{"formula": "TaCrIr₂", "sg": "Pmmn, No. 59", "xc": "ML-r2SCAN", "predicted band gap [eV]": 0.00}
{"formula": "Na₂RbRhF₆(001) surface", "sg": "P2₁/c, No. 14", "xc": "ML-r2SCAN+rVV10", "VBM depth below vacuum [eV]": 4.42}
{"formula": "EuIn₆BPd₉Au₃", "sg": "Pmm2, No. 25", "xc": "ML-r2SCAN", "formation enthalpy [eV/atom]": -0.50}
{"formula": "Ni₈Au", "sg": "I4/mmm, No. 139", "xc": "ML-r2SCAN, quasi-harmonic to first order", "αV/3 at 300 K (r2SCAN) [×10⁻⁶ K⁻¹]": 12.4}
{"formula": "TiRh3 on Si(110), with segregated Sb", "xc": "ML-r2SCAN with HSE06 band edges", "remark": "this method failed a lab check", "n-type barrier height [eV]": 0.52}
{"formula": "Li2MoO4", "sg": "I-4", "xc": "ML-r2SCAN", "B0 [GPa]": 35.7}
{"formula": "Sr₄ZnN(201) surface", "sg": "C2/m, No. 12", "xc": "ML-BEEF-vdW, on RPBE's structures", "N adsorption energy (BEEF-vdW) [eV]": -0.55}
{"formula": "Y₆RuRh₅(100) surface", "sg": "Cmmm, No. 65", "xc": "ML-r2SCAN", "E_vac − EF [eV]": 3.60}
{"formula": "In₄SnSe₇", "sg": "Pc, No. 7", "xc": "ML-r2SCAN and r2SCAN+rVV10", "high-frequency dielectric constant": 6.70}
{"formula": "film of Pb(001) on SnO2-terminated BaSnO₃(001)", "xc": "ML-r2SCAN+rVV10", "remark": "this method failed a lab check", "interfacial cleavage energy [J m-2]": 0.86}
{"formula": "SrCo₂Ag₃(101̄2) surface", "sg": "P6/mmm, No. 191", "xc": "an ML model of the study of adsorption in HSE06 (starting from r2SCAN's structures)", "ΔE_O* (HSE06) [eV]": -0.57}
{"formula": "Y₇GaGe₄O₂₀", "sg": "Cmcm, No. 63", "xc": "ML-r2SCANh", "εs": 13.8}
{"formula": "Zr₂InSi₂W", "sg": "Cm, No. 8", "xc": "ML-r2SCAN", "formation enthalpy [eV/atom]": -0.53}
{"formula": "FeBe₂₂", "sg": "Imma, No. 74", "xc": "ML-r2SCAN", "free-carrier plasma frequency [eV]": 3.44}
{"formula": "CaCuO2", "sg": "P4/mmm", "case": "(112) surface", "xc": "ML-r2SCAN", "VBM depth below vacuum [eV]": 4.80}
{"formula": "amorphous GeSiTe (atomic ratio Ge:Si:Te = 15:39:46)", "xc": "ML-r2SCAN with HSE06's shift", "remark": "a learned potential made the glass; this method failed a lab check", "predicted optical band gap Eg from the Tauc plot [eV]": 0.87}